ML-DFT (r2SCAN) predicts that the Si(001)–Fe5Si3 interface, with interfacial Ga has a specific interface energy γ_i of 1.77 J m-2.

ML-DFT (r2SCAN) predicts that the InAs(110)–AuCu interface has a specific interface energy γ_i of 0.67 J m-2.

ML-DFT (r2SCAN) predicts that the InP(110)–Mg interface has a specific interface energy γ_i of -0.49 J m-2.

ML-DFT (r2SCAN) predicts that the O-terminated diamond(001)–ScRh3 interface has a specific interface energy γ_i of -3.41 J m-2.

ML-DFT (r2SCAN) predicts that the AlN(10-10)–ZrGe interface has a specific interface energy γ_i of 2.08 J m-2.

ML-DFT (r2SCAN) gives Gd3Si5 on GaSb(001) a specific interface energy γ_i of 0.22 J m-2.

ML-DFT (r2SCAN) predicts that ScNiSi on InGaAs2(001) has a specific interface energy γ_i of 0.23 J m-2.

ML-DFT (r2SCAN) predicts that the BAs(001)–ZrGe2 interface has a specific interface energy γ_i of 0.54 J m-2.

ML-DFT (r2SCAN) predicts that V5Si3 on Ga2AsSb(110) has a specific interface energy γ_i of 1.49 J m-2.

ML-DFT (r2SCAN) predicts that the 3C-SiC(001)–Rh2Sb interface has a specific interface energy γ_i of 0.86 J m-2.

ML-DFT (r2SCAN) predicts that the O-terminated diamond(001)–Hf2Si interface has a specific interface energy γ_i of -4.37 J m-2.

ML-DFT (r2SCAN) gives the ZnO(000-1)–ErPt3 interface a specific interface energy γ_i of -0.20 J m-2.

ML-DFT (r2SCAN) predicts that the Ga2AsP(110)–V3Rh interface has a specific interface energy γ_i of 0.82 J m-2.

ML-DFT (r2SCAN) gives the diamond(110)–TiAl interface a specific interface energy γ_i of 2.66 J m-2.

ML-DFT (r2SCAN) predicts that the Si(110)–ScCu2Ga interface has a specific interface energy γ_i of 0.35 J m-2.

ML-DFT (r2SCAN) gives the α-Ga2O3(0001)–V3Si interface a specific interface energy γ_i of -1.08 J m-2.